Rough figures, taken from calculations and perturbed at random.

The approximate DFT (r2SCAN) data give the migration barrier (in all three dimensions) for vacancy-assisted diffusion of substitutional aluminum on silicon sites in 3C-SiC (doubly negative, unpaired electrons: 3) (remark: The lowest form has the vacancy as far from the guest as the definition allows, so they may repel, and be kept together only by the definition; If the spin changes on the way, to 1 unpaired electrons, the barrier in r2SCAN could be as low as 3.68 eV; If the spin changes on the way, to 1 unpaired electrons, the barrier in HSE06 could be as low as 3.61 eV) as about 3.71 eV.
Density functional theory with approximate DFT (r2SCAN) puts the migration barrier (in all three dimensions) for Si(i) diffusion in zinc-blende BAs (net charge 0) at about 2.09 eV.
Using approximate hybrid DFT (HSE06), we find that the migration barrier (within the (0 0 1) plane) for vacancy-assisted diffusion of substitutional calcium on zinc sites in wurtzite ZnO (doubly negative) is 1.58 eV.
For a system consisting of Ge migration by the vacancy mechanism in Al2O3 (C2/m, θ-phase, on Al's site, paired with a vacancy of Al, charge -2), the approximate hybrid DFT (HSE06) migration barrier (along [0 1 0]) is 3.7 eV.
The predicted migration barrier (in all three dimensions) for Na migration by the interstitial mechanism in Y2O3 (Ia-3, bixbyite, charge +1), using approximate DFT (r2SCAN), is about 1.21 eV.
The approximate DFT (r2SCAN) data give the migration barrier (in all three dimensions) for C migration by the vacancy mechanism in GeO2 (P42/mnm, rutile, on O's site, paired with a vacancy of O, charge 0, unpaired electrons: 2) (remark: In HSE06 the form with 0 unpaired electrons is 0.08 eV lower, and its own barrier is 2.84 eV) as about 2.8 eV.
For reference, the approximate DFT (r2SCAN) migration barrier (along [0 0 1]) for Ta(i) diffusion in corundum Al2O3 (net charge +5) (remark: 1 of the search's elastic bands or relaxations gave no result, which could hide a lower path; In r2SCAN a form with the displaced host atom further from the guest, or the host further rearranged, lies up to 0.3 eV below the lowest compact form) is about 4.5 eV.
Applied to vacancy-assisted diffusion of substitutional chromium on titanium sites in hcp Ti, approximate DFT (r2SCAN) gives the migration barrier (within the (0 0 1) plane) as 1.06 eV.
The table lists the approximate hybrid DFT (HSE06) migration barrier (in all three dimensions) for B(i) diffusion in diamond-cubic Si (singly positive) as 0.2 eV.
